Formula & Symmetry & System & Theory & Remark & Result \\
\hline
Au(001) on Ta-ended Ta2AlC(0001) (211 MAX structure) & - & - & ML-r2SCAN+rVV10 & this method failed a lab check & work of separation 4.37 J/m² \\
Al$_3$Ba & Pmc2$_1$ & - & ML-r2SCAN & - & formation energy -0.23 eV/atom \\
CaNa$_3$Cs$_4$SbTe$_3$ (001) surface & C2/m & - & ML-r2SCAN & - & ionization potential 2.45 eV \\
monolayer PbI$_2$ in contact with NbS$_2$ & - & - & ML-r2SCAN+rVV10 with HSE06 band edges & this method failed a lab check & electron barrier 1.93 eV \\
BaPO$_2$Cl & Cmcm & - & ML-r2SCAN & - & electronic permittivity 3.11 \\
Ti5Bi3 & Pnma & Bi and Ti on each other's sites, charge: 0 & ML-r2SCAN & - & energy to exchange two nearby atoms 2.32 eV \\
PdScGe (101) surface & Pnma & - & ML-r2SCAN & - & work function 3.65 eV \\
Rb$_2$Pd$_3$P$_4$O$_{14}$ & Cmc2$_1$ & - & ML-r2SCAN & - & electron effective mass 7.5 m_e \\
interface of PbHf$_x$Sn$_{1-x}$O$_3$ (x = 0.25) with BaSn$_x$Ge$_{1-x}$O$_3$ (x = 0.5), (001) orientation, at the in-plane lattice constant of LaScO$_3$ & - & - & an ML model of a dielectric-dependent hybrid with spin–orbit coupling & this method failed a lab check & hole barrier from the first layer into the second 0.67 eV \\
In6Ga2GeBiP4 & P4/nmm & - & ML-r2SCAN & - & bulk modulus 58 GPa \\
amorphous SiO2/HfO2 with an oxide layer of 75% Lu and 25% Cs & - & - & ML-r2SCAN & a learned potential made the glass; this method failed a lab check; the HfO2 is largely crystalline & threshold shift -0.626 V \\
Sr$_2$GeO$_3$ & P6$_3$cm & - & ML-r2SCAN & - & estimated band gap 2.76 eV \\
Tl$_2$Mn$_3$Te$_3$O$_{18}$ & R32 & neutral O vacancy, at the O-rich extreme & ML-r2SCAN & - & formation energy 1.74 eV \\
Zn$_6$Ba$_5$Li$_5$K$_7$GeF$_{36}$ & Cm & neutral Ba vacancy, at the Ba-rich extreme & ML-r2SCAN & - & formation energy 7.70 eV \\
SrFe(SbO4)2 & C2/m & - & ML-r2SCAN+U & - & hole mass 3.5 m_e \\
H$_6$CdO$_4$ & P6$_3$mc & - & ML-r2SCAN & - & electron effective mass 0.46 m_e \\
Ta$_4$Ag$_2$O$_{11}$ & C222$_1$ & - & ML-HSE06 & - & formation energy -2.47 eV/atom \\
amorphous Sb66S19Te15 & - & - & ML-r2SCAN+rVV10 & a learned potential made the glass & density 5.58 g/cm³ \\
SbAs$_2$SeS$_3$ & P2$_1$/m & neutral Sb vacancy, at the Sb-rich extreme & ML-r2SCAN+rVV10 & - & formation energy 0.90 eV \\
FeNi$_2$S$_3$ & C222$_1$ & - & ML-r2SCAN & - & estimated band gap 0.00 eV \\
Sr2MgAsP & Cmc21 & (510) surface & ML-r2SCAN+rVV10 & - & surface energy 0.89 J/m2 \\
Ga$_8$SeTe$_3$ & Cmce & - & ML-r2SCAN+rVV10 & - & bulk modulus 34.4 GPa \\
Ga$_4$Rh$_2$Mg & P4$_2$/mnm & - & ML-r2SCAN & - & resistivity at 300 K 33.5 μΩ cm \\
Ca$_2$SrO$_3$ & P$\bar{3}$m1 & substitutional Sm on the Sr site & ML-DD-RSH-CAM & further charges may be stable; 4f levels left out & transition level above valence band (0/-1) 6.51 eV \\